A (100) slab of orthorhombic Sn5Au3Na2 (Cmc2_1) was studied in ML-r²SCAN, where its work function equals 3.9 eV.
A (010) slab of orthorhombic Sn2InN (Pmmn) was studied in ML-RPBE, where its surface energy γ equals 0.2 J/m^2.
Within ML-r²SCAN, orthorhombic Pd2AuAs (Pnma) is found to have a free-carrier plasma frequency of 3.5 eV.
tetragonal Au4Pd4Ta (I4/mmm) was studied in ML-r²SCAN, where its free-carrier plasma frequency equals 4.5 eV.
Within ML-r²SCAN, Ga0.44Si0.23Sn0.21Mg0.12O1.66 glass (remark: a learned potential made the glass) is found to have a zero-frequency dielectric constant of 10.
monoclinic Nd2Te7WO27 (C2/m) (at T = 300 K) was studied in ML-r²SCAN, where its κL (isotopically pure) equals 14 W m⁻¹ K⁻¹.
Within ML-HSE06 + SOC, the In0.1875Ga0.8125As0.0625Sb0.9375/CdSe heterojunction grown on GaP(001) (remark: this method failed a lab check) is found to have a valence band step from CdSe to In0.1875Ga0.8125As0.0625Sb0.9375 of 1.7 eV.
the PbHfO3/SrTi0.25Hf0.75O3 heterojunction grown on CaZrO3(001) was studied in an ML model of a dielectric-dependent hybrid + SOC (remark: this method failed a lab check), where its valence band step from SrHf0.75Ti0.25O3 to PbHfO3 equals 1.1 eV.
Within ML-r2SCAN+U, BaCu(AsO4)F (P212121) is found to have a bulk modulus B0 of 76 GPa.
Cs6Mg2Np3ZnSe12 (P21/m) was studied in ML-r²SCAN, where its electron effective mass m* equals 12 m_e.
Within ML-r2SCAN+rVV10, the 1L WS2/NbS2 interface is found to have an unrelaxed work of separation W_sep of 0.3 J/m^2.
Within ML-r2SCAN with HSE06 band edges, a W atom occupying a Ta lattice site in monoclinic TaGaSr2O6 (P2_1/c) (remark: further charges may be stable) is found to have a (0/-1) level relative to the valence band maximum of 4.4 eV.
Ba0.74Al0.26O1.13 glass was studied in ML-r2SCAN with HSE06's shift (remark: a learned potential made the glass; this method failed a lab check), where its predicted Tauc bandgap Eg equals 4.1 eV.
Within ML-r²SCAN, trigonal Be3TiU2B6C4 (P-3m1) is found to have a resistivity ρ at 300 K of 36 micro-ohm cm.
Within ML-HSE, an Ag monovacancy in cubic CuAg3Se2 (I4_132) (remark: further charges may be stable) is found to have a (0/-1) level relative to the valence band maximum of 0.0 eV.
A (102) slab of tetragonal MnCaAsF (P4/nmm) (from the bulk band edges) was studied in ML-r²SCAN, where its VBM depth below vacuum equals 3.8 eV.